formula & theory & remark & electron barrier [eV] \\
\hline
hexagonal Ti(10-10)/tetragonal BaSrTi2O6(110) [perovskite (100)] contact & ML-r²SCAN+rVV10 with HSE06 band edges & this method failed a lab check & 0.2 \\